Estimates, from a fitted model

Each compound, then its ML-estimated Debye temperature [kelvin]
As3Fe4Mg, 321
Pt4CoCe2, 198
TlFe1.79Mn0.21S2, 196
CaCo1.52Mn0.48As2, 256
Pd2Sb2TiZn, 260
EuTlCu4, 224
CGa3, 370
Sr2CuTe0.63W0.37O6, 398
P4/nmm BaFeAsF, 287
C2/m Co3As2S2O14, 416
MnDyC2, 496
Mg3Ag, 309
HoGaRh, 229
Sn3NiLa, 234